# Predictions of a model fitted to DFT for real and hypothetical materials (not simulated directly)

crystal  theory  interface energy E_int [J/m²]
Si(111)–NbPt2 interface, with segregated Cl  ML-r2SCAN  -0.05